Zn$_3$AgAu$_4$ (Pmma) by ML-r2SCAN meta-GGA -> small-sphere absorption in water over the 700–1350 nm range 1.49 μm²/μm³
In$_2$Co$_{13}$Cu$_3$Sb$_2$Pd$_{10}$ (P1) by ML-r2SCAN meta-GGA -> minimum principal-axis bare plasma energy ħω_p,min 3.50 eV
SrNiSe$_2$ (P4/nmm) by ML-r2SCAN meta-GGA -> logarithmic derivative of the magnetic moment with respect to volume 0.45
CH$_7$ClCuN$_2$O$_6$ (Pnma) by ML-r²SCAN+rVV10 shifted to the HSE06 gap -> long-wavelength limit of the optical refractive index n$_∞$ 1.593
SrCa2Eu3O6 (Fd-3m) by ML-r2SCAN meta-GGA -> DOS at E$_F$ 0.179 per eV per atom
NaCd$_2$TbSe$_4$ (I$\bar{4}$2m) by ML-r2SCAN meta-GGA -> cell volume per atom 29.7 Å3/atom
Ca$_3$CuGa$_5$ (P$\bar{6}$2m) by ML-r2SCAN meta-GGA -> solar energy absorption of an opaque layer 39.1 %
Gd$_4$Al$_3$Te$_9$ (P4$_2$/nmc) by ML-r²SCAN+rVV10 -> bulk modulus 47 GPa